* R-3c scandium borate (10-11) deposited on F-43m indium phosphide (100): ML-r2SCAN+rVV10 with HSE06 band edges VBO (ScBO₃ relative to InP) -3.42 eV
* Sc7Fe3B2C8 [P6/mmm]: ML-r²SCAN bulk modulus B 161 GPa
* melt-quenched amorphous As₂₁Nb₆₃Sb₇Se₉: ML-r2SCAN with HSE06's shift (remark: a learned potential made the glass; this method failed a lab check) estimated optical band gap E_g from the Tauc plot 2.59 eV
* melt-quenched amorphous As₂₈Ge₁₄Se₁₀Te₄₈: ML-r2SCAN+D3 (remark: a learned potential made the glass) formation energy per atom 0.07 eV per atom
* Ti₆AlRu₁₅O₃₅ [Pm]: ML-r2SCAN, from the Fermi surface average unscreened plasma frequency 0.82 eV
* Na6TlPb5Br18 [P-1], (100) surface: ML-r2SCAN+rVV10 γ_surf 0.25 J m⁻²
* BiSbO₄ (bismuth antimonate) [C2/c], Mn substituting for Bi (Mn(Bi)): ML-HSE06 (remark: further charges may be stable) (-1/0) level relative to the valence band maximum 1.64 eV
* Fr2Sr3Np3In6Br26 [P-1]: ML-r2SCAN+rVV10 electron band mass 25.4 m_0
* amorphous Hf0.9Zn0.1O1.9 on Si: ML-r2SCAN with hybrid band edges (remark: a learned potential made the glass; this method failed a lab check) electron injection barrier 1.47 eV
* SeOF₂ (seleninyl fluoride) [P2₁/c], (012) surface: ML-r2SCAN+rVV10 γ_surf 0.22 J m⁻²
* Sr₂Mg₃Cd₃I₁₆ [P1]: ML-r2SCAN+rVV10 electron band mass 0.54 m_0
* Cu₃Au(111) deposited on lithium chloride (110): ML-r2SCAN+rVV10 (remark: this method failed a lab check) separation work 0.52 J m⁻²
* HgZnSi₂P₄ [C2/m], (Zn_Si + Si_Zn) defect complex, charge: 0: ML-r²SCAN swap energy ΔE_swap for two nearby atoms 0.90 eV
* BaHfS₃ (barium hafnium sulfide) [R-3c], temp. 300 K: ML-r²SCAN κ_L (isotopically pure) 1.98 W/m-K
* Pm-3m cobalt aluminide (100)/Fm-3m sodium chloride (100) interface: ML-r2SCAN+rVV10 with HSE06 band edges (remark: this method failed a lab check) E_c − E_F at the interface 1.48 eV
* P21/c MoO2(10-1) on R-3 NiTiO3(0001): ML-r2SCAN+rVV10 (remark: this method failed a lab check) ideal work of separation (W_sep) 0.83 J m⁻²